ML estimates for real and hypothetical materials (not simulated directly)

compound; symmetry; case; theory; remark; result
glassy 96SiO2–4HfO2 (mol%); -; -; ML-r2SCAN+rVV10; a learned potential made the glass; Young's modulus 69 GPa
BaNa4ZnSi2O8; P-1; (1-11) surface, from the bulk band edges; ML-HSE06 hybrid DFT; -; ionization potential 5.91 eV
TbBiSe3; Pnma; -; ML-r2SCAN+rVV10; -; shear modulus 23.7 GPa
MnO6Sn2; P42/mnm; (201) facet; ML-r2SCAN meta-GGA; -; ionization potential 7.22 eV
ML Bi2Te3 on a NiAl(110) electrode; -; -; ML-r2SCAN+rVV10 with HSE06 band edges; this method failed a lab check; electron barrier -0.73 eV
Ca5TeSe4; I4/m; -; ML-r2SCAN meta-GGA; -; shear modulus 33.9 GPa
glassy 51.5SiO2–19.8Al2O3–28.7ZrO2 (mol%); -; -; ML-r2SCAN+rVV10; a learned potential made the glass; Young's modulus 95 GPa
AcAlBa4O8; Pmma; (101) facet; ML-r2SCAN meta-GGA; -; ionization potential 3.41 eV